Co2 Ge1 Zr1 (No. 164), interchange of one Ge atom and one Zr atom, charge: 0 by ML-r2SCAN meta-GGA => formation energy of a pair of neighbouring anti-site defects 2.49 eV
Ag1 Ga1 O4 Zn2 (No. 121), Zn on the Ag site by ML-HSE06 hybrid DFT (remark: further charges may be stable) => (+/0) thermodynamic transition level above the valence band edge 1.61 eV
cubic lanthanum aluminate (110) on cubic lead telluride (100) by ML-r2SCAN+rVV10 (remark: this method failed a lab check) => ideal work of separation (W_sep) 0.50 J/m^2
Ba9Si4O (I4/m) by ML-r2SCAN meta-GGA (remark: without LO-TO splitting) => highest Γ-point phonon frequency 276 cm⁻¹
copper(111) bonded to lithium tantalate (11−20) by ML-r2SCAN+rVV10 (remark: this method failed a lab check) => separation work 1.02 J/m^2
Fr6CeIrF12 (P21/c) by ML-r2SCAN meta-GGA => m_h* 47 m₀
BaCaZnP2 (C2/m) by ML-r2SCAN and HSE06 => electronic contribution to the dielectric constant 7.99
amorphous Al84Ti16 oxide by ML-r2SCAN meta-GGA (remark: a learned potential made the glass) => predicted E_gap (incl. tail states) 3.18 eV
non-crystalline Al-Mg-Ge-O (cation ratio Al:Mg:Ge = 47:42:11) by ML-r2SCAN meta-GGA (remark: a learned potential made the glass) => predicted E_gap (incl. tail states) 3.66 eV
amorphous scandium-tungsten-boron (54 at.% Sc, 34 at.% W and 12 at.% B) by ML-r2SCAN meta-GGA (remark: a learned potential made the glass; the modulus is about 15% above a fully relaxed glass's) => Young's modulus 84 GPa
Ca3 Ge1 Te4 (No. 221) by ML-r2SCAN meta-GGA => predicted bandgap 1.05 eV
KCu3Ge2 (C2/m), neutral Cu vacancy, Cu-rich by ML-r2SCAN meta-GGA => E_f 0.47 eV
Ag3 Ba1 O12 Zr4 (No. 204) by ML-r2SCAN meta-GGA => shear modulus μ 86 GPa
RbBi5Se8 (C2/m), (401) surface by ML-r2SCAN meta-GGA => ionization potential (IP) 4.98 eV
TlCa5Ge9O24 (P1) by ML-HSE06 hybrid DFT => predicted bandgap 2.00 eV
B1 In2 Ni2 Rh4 (No. 139), interchange of one Ni atom and one Rh atom, charge: 0 by ML-r2SCAN meta-GGA => formation energy of a pair of neighbouring anti-site defects 0.06 eV